Surrogate-model predictions for materials that may not exist

[ML-DFT-r2SCAN] ScAu2Al5 [I4/mmm]: plasma frequency = 5.16 eV